Estimates for ideal, clean interfaces

Within ML-predicted r2SCAN+rVV10, orthorhombic PtGeSe(010) with a zinc-blende ZnTe(100) overlayer is found to have a work of separation of 0.7 J/m².
cubic YH₂(110) with a NaCl-type ThGe(100) overlayer was studied in ML-predicted r2SCAN+rVV10, where its work of separation equals 1.5 J/m².
half-Heusler HoNiSb(110) with a cubic SrCl₂(111) overlayer was studied in ML-predicted r2SCAN+rVV10, where its work of separation equals 0.6 J/m².
Within ML-predicted r2SCAN+rVV10, a film of Ni(001) on CuAl2-structured W₂B(101) (remark: this method has passed no lab check, and failed one on pairs that react) is found to have a work of separation of 5 J/m².
pyrite-type PtAs₂(110) with a cubic CdS(110) overlayer was studied in ML-predicted r2SCAN+rVV10, where its work of separation equals 1.1 J/m².
Within ML-predicted r2SCAN+rVV10, orthorhombic K₂Se₃(010) with a CsCl-type PrHg(100) overlayer (remark: this method failed a lab check: work of separation) is found to have a work of separation of 2.8 J/m².
hexagonal Mg(10-10) with a cubic MgAu(110) overlayer was studied in ML-predicted r2SCAN+rVV10, where its work of separation equals 1.7 J/m².
Within ML-predicted r2SCAN+rVV10, P-3m1 Ti2O(0001) on F-43m ZrCoBi(100) (remark: this method failed a lab check: work of separation) is found to have a work of separation of 3.3 J/m².
cubic InP(111)B with a cubic CoAl(111) overlayer was studied in ML-predicted r2SCAN+rVV10 (remark: this method failed a lab check: work of separation), where its work of separation equals 3.7 J/m².
Within ML-predicted r2SCAN+rVV10, F-43m LiZnP(110) on I41/a BaMoO4(001) is found to have a work of separation of 0.8 J/m².
P63/mmc AlTi4N3(0001) on Pm-3m ScAl3(111) was studied in ML-predicted r2SCAN+rVV10, where its work of separation equals 4.4 J/m².
Within ML-predicted r2SCAN+rVV10, orthorhombic ScAlN₂(010) [wurtzite (10-10)] with a cubic KMgF₃(110) overlayer is found to have a work of separation of 1.2 J/m².
Within ML-predicted r2SCAN+rVV10, Fm-3m ScB12(111) on P-3c1 Mg4Nb2O9(0001) (remark: this method failed a lab check: work of separation) is found to have a work of separation of 1.3 J/m².
tetragonal TiAlN₂(001) [rock salt (100)] with a tetragonal NbP(101) overlayer was studied in ML-predicted r2SCAN+rVV10, where its work of separation equals 2.3 J/m².
Within ML-predicted r2SCAN+rVV10, monoclinic YTaO₄(010) with a rhombohedral Pt₂Te₃(0001) overlayer (remark: this method failed a lab check: work of separation) is found to have a work of separation of 0.4 J/m².
Within ML-predicted r2SCAN+rVV10, hexagonal BeO(11-20) with a hexagonal NbSi₂(10-10) overlayer (remark: this method failed a lab check: work of separation) is found to have a work of separation of 0.9 J/m².
Within ML-predicted r2SCAN+rVV10, R-3m Bi(0001) on P-3m1 TiTe2(0001) is found to have a work of separation of 0.4 J/m².
Within ML-predicted r2SCAN+rVV10, tetragonal NbAs(103) with a L21 Co₂FeAl(111) overlayer is found to have a work of separation of 3.2 J/m².
F-43m ZnS(110) on R-3m NaLuS2(10-14) was studied in ML-predicted r2SCAN+rVV10, where its work of separation equals 0.7 J/m².
Within ML-predicted r2SCAN+rVV10, orthorhombic FeP₂(010) with a rhombohedral Sr₂NI(10-14) overlayer is found to have a work of separation of 0.6 J/m².
tetragonal BaSrTi₂O₆(100) [perovskite (110)] with a mullite-type Bi₂Al₄O₉(100) overlayer was studied in ML-predicted r2SCAN+rVV10, where its work of separation equals 1 J/m².
Within ML-predicted r2SCAN+rVV10, tetragonal Si₃Ge(112) [diamond structure (110)] with a cubic HoTl(110) overlayer (remark: this method failed a lab check: work of separation) is found to have a work of separation of 2.4 J/m².
tetragonal TmOI(001) with a fcc Al(110) overlayer was studied in ML-predicted r2SCAN+rVV10 (remark: this method failed a lab check: work of separation), where its work of separation equals 0.4 J/m².
orthorhombic ScAlO₃(110) with a monoclinic MgWO₄(010) overlayer was studied in ML-predicted r2SCAN+rVV10, where its work of separation equals 1.4 J/m².
Within ML-predicted r2SCAN+rVV10, a film of Tl(0001) on orthorhombic perovskite-structured NaTaO₃(001) (remark: this method failed a lab check: a work of adhesion's change between two substrates) is found to have a work of separation of 0.4 J/m².
tetragonal Sn(101) with an orthorhombic ZrPtGe(001) overlayer was studied in ML-predicted r2SCAN+rVV10, where its work of separation equals 2.3 J/m².
Within ML-predicted r2SCAN+rVV10, monoclinic PrCuS₂(001) with a cubic CdTe(110) overlayer is found to have a work of separation of 0.5 J/m².
Within ML-predicted r2SCAN+rVV10, tetragonal TiAl₃(101) with an orthorhombic Nb₅B₆(010) overlayer is found to have a work of separation of 4 J/m².
Within ML-predicted r2SCAN+rVV10, tetragonal AgYTe₂(001) with a monoclinic NbAs₂(20-1) overlayer (remark: this method failed a lab check: work of separation) is found to have a work of separation of 0.9 J/m².
cubic RuSi(110) with a Th3P4-type Th₃Sb₄(110) overlayer was studied in ML-predicted r2SCAN+rVV10, where its work of separation equals 2.6 J/m².
Within ML-predicted r2SCAN+rVV10, hexagonal ZrNi₃(0001) with a bcc Cs(100) overlayer is found to have a work of separation of 1.1 J/m².
Fm-3m VH2(110) on I-42m Cu2HgSiTe4(110) was studied in ML-predicted r2SCAN+rVV10 (remark: this method failed a lab check: work of separation), where its work of separation equals 0.9 J/m².